ML estimates for real and hypothetical materials (not simulated directly):

Formula; Space group; Theory; Birefringence Δn
monoclinic GeVO4; Cm, monoclinic; ML-hybrid DFT (HSE06); 0.243
orthorhombic Cd2OSe; Cmce, orthorhombic; ML-DFT (r2SCAN); 0.187
orthorhombic Sr5Mg2Ti2MnO13; Ccc2, orthorhombic; ML-r2SCAN+U, of the electrons alone, at long wavelengths; 0.054
Ba2NdTaO6; P21/c; ML-hybrid DFT (HSE06); 0.010
monoclinic CaZr2O5; C2, monoclinic; ML-hybrid DFT (HSE06); 0.047
orthorhombic CaI2F4; Imma, orthorhombic; ML-HSEsol, of the electrons alone, at long wavelengths; 0.531
monoclinic ordered Al0.5In0.5GaNiO4; Pm, monoclinic; ML-hybrid DFT (HSE06); 0.031
monoclinic Rb2CuHgF6; C2/c, monoclinic; ML-hybrid DFT (HSE06); 0.027
SiAs2; Pnma; ML-hybrid DFT (HSE06); 0.502
SrCuTi2O6; Cmcm; ML-hybrid DFT (HSE06); 0.110
Li4Sr3Si2N6; C2/m; ML-r2SCANh, of the electrons alone, at long wavelengths; 0.071
In4Te3S3; P-4n2; ML-r2SCAN and r2SCAN+rVV10; 0.057